Neural-network predictions for known or invented materials (not first-principles results):

ZnAl2Te2O2 (space group C2) by ML-r²SCAN+rVV10 → 11 component of the elastic stiffness tensor in Voigt notation 101 GPa
SnSi2O6 (space group C2/c) by ML-r²SCAN → 11 component of the elastic stiffness tensor in Voigt notation 195 GPa